ML-HSE06, on the structure from r2SCAN+rVV10 predicts that NaCd2Hg2AuS8 (P1, no. 1) has an ε_∞ (HSE06) of 6.15.
ML-HSE06 predicts that Ag2SbBS4 (Pmn2_1, no. 31) has an electronic contribution to the dielectric constant of 7.90.